{"compound": "Rh4Sc3P4", "space_group": "#71", "method": "ML-r2SCAN", "predicted bandgap [eV]": 0.00}
{"compound": "Al2Mg2Se5", "space_group": "#164", "method": "ML-HSE06", "predicted bandgap [eV]": 2.13}
{"compound": "FrSbN2O6", "space_group": "#15", "method": "ML-HSE06", "ε_inf": 2.77}
{"compound": "Zr3Mg11Ba3O20", "space_group": "#8", "method": "ML-HSE06", "ε_inf": 3.39}
{"compound": "NbAu2(11-20)/LaP(100) Schottky contact", "method": "ML-r²SCAN+rVV10 with HSE06 band edges", "remark": "this method failed a lab check", "Schottky barrier to the conduction band [eV]": -0.41}
{"compound": "V3Nb3Li4Sb2O16", "space_group": "#8", "method": "ML-r²SCAN+U+rVV10", "predicted bandgap [eV]": 0.82}
{"compound": "TiAl(001)/Ge2Sb2Te5(0001) stack", "method": "ML-r²SCAN+rVV10", "remark": "this method failed a lab check", "interface separation energy [J/m2]": 2.53}
{"compound": "Ba5Ta4O15", "space_group": "P-3m1", "system": "S on O's site", "method": "ML-r²SCAN with HSE06 band edges", "remark": "further charges may be stable", "(0/1+) CTL above the VBM [eV]": 1.21}